Crystal & Space group & Theory & Reflectance (550 nm) [%] \\
\hline
Ba2Au4Sn3Ga & P-4m2 & ML-r2SCAN meta-GGA & 56.0 \\
Y6Si2Te3S & C2/m & ML-r²SCAN+rVV10 & 33.3 \\
SrMg$_{2}$PtAg & P4/m & ML-r2SCAN meta-GGA & 65.7 \\
Ba$_{3}$Al$_{2}$Ga$_{3}$Pt$_{7}$Au$_{9}$ & P31m & ML-r2SCAN meta-GGA & 54.2 \\
Sr$_{4}$Mg$_{2}$CuSb$_{5}$As & P3m1 & ML-r²SCAN+rVV10 & 27.4 \\
ZrAg$_{8}$ & C2/m & ML-r2SCAN meta-GGA & 63.0 \\
SrNi & P63/mmc & ML-r²SCAN+rVV10 & 44.9 \\
Ir$_{2}$Au$_{4}$SnGa$_{3}$ & P$\bar{4}$m2 & ML-r2SCAN meta-GGA & 55.7 \\
Sc$_{2}$Au$_{6}$In & C2/m & ML-r2SCAN meta-GGA & 52.8 \\
In$_{2}$Hf$_{2}$Rh$_{3}$ & R$\bar{3}$m & ML-r2SCAN meta-GGA & 47.1 \\
Y$_{2}$Cu$_{2}$Sn & C2/c & ML-r2SCAN meta-GGA & 48.2 \\
Pd$_{4}$Pt$_{3}$Cu & C2/m & ML-r2SCAN meta-GGA & 72.3 \\
Au$_{2}$SnBi$_{3}$ & P$\bar{3}$m1 & ML-r²SCAN+rVV10 & 79.5 \\
Ba$_{2}$AuRe$_{3}$Sn$_{4}$ & P$\bar{4}$m2 & ML-r2SCAN meta-GGA & 49.5 \\
Sc$_{3}$PdSi$_{3}$ & C2/m & ML-r2SCAN meta-GGA & 45.7 \\
Sc2ZnGe & R3m & ML-r²SCAN+rVV10 & 47.4 \\
ordered Hf$_{1.5}$Ti$_{0.5}$Po & P4mm & ML-r2SCAN meta-GGA & 45.7 \\
Co$_{6}$Ga$_{2}$P & P$\bar{6}$2m & ML-r2SCAN meta-GGA & 57.2 \\
Ac3In3Fe2Cu3Ni & I-4m2 & ML-r2SCAN meta-GGA & 54.7 \\
YCo$_{2}$InC & P$\bar{3}$m1 & ML-r2SCAN meta-GGA & 47.7 \\
MgGe$_{2}$ & P6/mmm & ML-r2SCAN meta-GGA & 62.7 \\
Ga$_{6}$B & P6$_{3}$/mcm & ML-r2SCAN meta-GGA & 83.3 \\
MgNi$_{6}$In$_{5}$ & Immm & ML-r2SCAN meta-GGA & 41.0 \\
Ag$_{2}$Zn$_{2}$O$_{7}$ & Fd$\bar{3}$m & ML-r2SCAN meta-GGA & 44.3 \\